# Learned estimates of DFT results

With ML-r2SCAN meta-GGA, we obtain for V₇CoCu₁₄Rh₉ (Pmmn, No. 59) a ratio of absorption cross-section to particle volume for a small sphere suspended in water at wavelengths of 400 to 700 nm of 9.2 μm²/μm³.
With ML-r2SCAN with HSE06's shift, we obtain for a-B₀.₇₃Si₀.₁₆Ca₀.₁₁O₁.₅₂₅ (remark: a learned potential made the glass; this method failed a lab check) an index of refraction (n) for 633 nm light of 1.514.
With ML-r2SCAN+rVV10, we obtain for MgTiSe₂ (R-3m, No. 166) a reflectivity for light of wavelength 550 nm of 17.4 %.
With ML-r2SCAN meta-GGA, we obtain for K₃NdSb₂O₆ (P-3m1, No. 164) (at 300 K) a percentage contribution of tunneling to thermal conductivity of 16.9.
With ML-r2SCAN meta-GGA, we obtain for MgAgAs (F-43m, No. 216) a reflectivity for light of wavelength 450 nm of 41.2 %.
With ML-r2SCAN meta-GGA, we obtain for Sc₂Ag₅B₂As (P4/mbm, No. 127) an ε_2^inter(0.75 eV) of 33.0.
With ML-r2SCAN meta-GGA, we obtain for MnCo₃Ag₂S₇ (P-4m2, No. 115) a ρ_0 × λ of 48.7 ×10⁻¹⁶ Ω m².
Calculations on Sn₈Au₂In₃ (Cmmm, No. 65) with ML-r2SCAN meta-GGA yield a L* value of 91.0.
Calculations on Zn(0001) on Nb2C(01−12) (anti-CdI2 structure) with ML-r2SCAN+rVV10 yield an interfacial spacing d of 1.74 Å.
With ML-r2SCAN meta-GGA, we obtain for Y3Au4W2 (C2/m) (remark: probably metallic, and in good metals electrons carry most of the heat) a minimal lattice thermal conductivity (k_min) of 0.556 W m-1 K-1.
With ML-r2SCAN meta-GGA, we obtain for SrOsO₃ (Pm-3m, No. 221) a Poisson's ratio σ of 0.305.
With ML-r2SCAN+rVV10, we obtain for GeBi₂Te₄(10-110) surface (R-3m, No. 166) (from the bulk band edges) an EA of 4.10 eV.
Calculations on Al2Zn3Cu20Si5 (Cm) with ML-r2SCAN meta-GGA yield a C44 of 59.0 GPa.
Calculations on Y₅PtAu₂ (Pbam, No. 55) with ML-r2SCAN meta-GGA yield a real part ε_1 of the complex permittivity for 633 nm light of -3.9.
Calculations on Po₈PdPtRh₆Se₈ (C2/m, No. 12) with ML-r2SCAN+rVV10 yield a real part ε_1 of the complex permittivity for 633 nm light of 8.9.
Calculations on Zn2LaTaN4 (Pmn21) with ML-r2SCAN meta-GGA yield an electron Fröhlich parameter α_e of 1.23.